Estimated by a model fitted to DFT

| formula | symmetry | system | functional | remark | result |
|---|---|---|---|---|---|
| Hf0.5Zr0.5O2 in hafnia's polar orthorhombic form, with Hf and Zr in alternate (001) planes | - | nearest-neighbor pair of Ta at a Zr site and substitutional Sr on the Hf sublattice | surrogate HSE06 | shallow levels aren't counted | -1/-2 level relative to the VBM 5.02 eV |
| crystalline InGaZnO4, with Ga and Zn ordered in rows | - | La_Ga-Ti_In complex | ML-estimated HSE06 | - | binding energy (positive if they attract) (between neutral defects) 0.21 eV |
| hafnon, HfSiO4 | - | Mg substituting for Hf as a nearest neighbour of substitutional In on the Si site | ML-predicted HSE06 | - | charge-conserving binding energy for In_Si(-1) + Mg_Hf(-2) → In_Si–Mg_Hf(-3) -0.59 eV |
| rhombohedral LaAlO3 | R-3c | Hf on Al's site next to Li on Al's site | ML-estimated HSE06 | - | charge-conserving binding energy for Hf_Al(+1) + Li_Al(-2) → Hf_Al–Li_Al(-1) 0.48 eV |
| zinc-blende GaP | F-43m | substitutional Hf on the Ga sublattice next to a Na interstitial | ML-estimated HSE06 | - | fixed-charge binding energy (q = +2) -0.28 eV |
| α-Al2O3 | - | C at an O site next to an extra, interstitial Cu atom | ML-estimated HSE06 | - | binding energy in the neutral charge state 5.65 eV |
| zinc-blende GaAs | - | substitutional Sr on the Ga sublattice diffusing with a Ga vacancy carrying total charge -4 | ML-predicted r2SCAN | - | migration enthalpy 2.38 eV |
| TiO2 | - | -1 state of Sb interstitial, anatase | ML-predicted r2SCAN | - | long-range migration barrier 1.05 eV |
| 4H-SiC | P63mc | Ge on Si's site next to vanadium (V, which isn't a vacancy) on C's site | ML-estimated HSE06 | - | binding energy (positive if they attract) (Ge_Si(0) + vanadium_C(+1) → Ge_Si–vanadium_C(+1)) 0.19 eV |
| wurtzite GaN | P63mc | extra, interstitial N atom beside C substituting for N | ML-estimated HSE06 | - | binding energy for all-neutral constituents 2.59 eV |
| wurtzite ZnO | P63mc | Cd on Zn's site next to S on O's site | surrogate HSE06 | - | neutral complex dissociation energy -0.04 eV |
| ZrO2 | P21/c | Ca migration by the vacancy mechanism, monoclinic, on Zr's site, paired with a vacancy of Zr, charge -6 | ML-r2SCAN | - | rate-limiting migration barrier 2.45 eV |
| β-Si3N4 | - | substitutional Sc on the Si sublattice next to a Si interstitial | ML-estimated HSE06 | - | defect-pair binding energy for Sc_Si(-1) + Si_i(+2) → Sc_Si–Si_i(+1) 1.75 eV |
| zinc-blende InP | F-43m | complex of Cd replacing an In atom and an O atom at an interstitial site | ML-predicted HSE06 | - | binding energy, neutral complex from neutral partners 0.01 eV |
| Ge | - | pair made of the sodium interstitial and the vanadium interstitial | surrogate HSE06 | - | complex binding energy for EF = Ev + Eg/2 (isolated defects minus complex) 0.05 eV |
| bulk 2H-WS2 | - | interstitial F next to interstitial K | ML-predicted HSE06 | - | binding energy (positive if they attract) (Fermi level at the valence band's top) 0.64 eV |
| HfO2 | Pca21 | lutetium replacing a hafnium atom paired with substitutional silicon on the hafnium sublattice | ML-predicted HSE06 | shallow levels aren't counted | +1/0 level below the conduction band minimum 5.46 eV |
| rock-salt MgO | - | Na on Mg's site next to Nb on Mg's site | ML-predicted HSE06 | shallow levels aren't counted | transition level above valence band (+1/0) 4.08 eV |
| β-Ga2O3 | - | complex of a Cl atom occupying an O site and Li at a Ga site | ML-estimated HSE06 | shallow levels aren't counted | transition level above valence band (+1/0) 1.15 eV |
| rutile GeO2 | - | Ge vacancy in the first coordination shell of a vacancy left by a missing Ge atom | estimated HSE06 | shallow levels aren't counted | ε(0/-1) above the valence band maximum 1.68 eV |
| cubic Y2O3 | - | vacancy on the O sublattice directly beside Sb occupying one Y site | estimated HSE06 | - | binding energy (positive if they attract) (between neutral defects) 1.29 eV |
| silicon | - | Al on Si's site next to Ga on Si's site | ML-HSE06 | - | binding energy of the complex formed via Al_Si(-1) + Ga_Si(-1) + 2 h⁺ → Al_Si–Ga_Si(0) 0.6 eV |
| Cu2O | Pn-3m | S on O's site next to a vacancy of Cu | ML-HSE06 | shallow levels aren't counted | +1/0 thermodynamic level (from VBM) 0.58 eV |
| hexagonal La2O3 | P-3m1 | complex of a C_O substitution and substitutional W on the La sublattice | ML-HSE06 | - | binding energy for C_O(+6) + W_La(+2) → C_O–W_La(+8) -0.86 eV |
| zinc-blende ZnS | - | extra, interstitial N atom next to an O atom at an interstitial site | ML-estimated HSE06 | shallow levels aren't counted | ε(0/-1) referenced to the valence band edge 1.44 eV |
| rutile SnO2 | - | Sb substituting for Sn next to Sr on the Sn site | estimated HSE06 | - | binding energy for Sb_Sn(+1) + Sr_Sn(-1) → Sb_Sn–Sr_Sn(0) 0.72 eV |
| α-quartz SiO2 | - | V_O vacancy next to a H_i interstitial | estimated HSE06 | shallow levels aren't counted | position of the +1/0 level above the VBM 5.48 eV |
| B3 AlAs | - | interstitial N next to interstitial Na | ML-estimated HSE06 | shallow levels aren't counted | transition level for +2/+1 relative to the VBM 0.03 eV |
| bulk 2H-WSe2 | - | hydrogen interstitial next to a sodium interstitial | ML-HSE06 | - | binding energy at E_F = the conduction band's bottom 0.23 eV |